Estimates, from a fitted model

# ML-estimated mean atomic volume [Å³]; ML-estimated Debye characteristic temperature [K]; ML-estimated enthalpy of formation ΔH_f [eV/atom]; ML-estimated coefficient of thermal expansion [10⁻⁶/K]
Li2AsH2 = 12.63 378 -0.40 28.8
H4O7P4Y = 13.16 333 -1.87 17.4
K2In2P2S9 = 25.7 216 -0.82 19.8
NdPtO2 = 14.97 287 -2.39 9.1
CaPt2In = 19.66 214 -0.76 13.5
Tb2AsI2 = 31.6 160 -1.66 19.3
Na2ScSi4Se10F = 25.7 201 -1.04 16.8
I4/mmm ScNi2Ge2Pt = 14.51 306 -0.69 12.6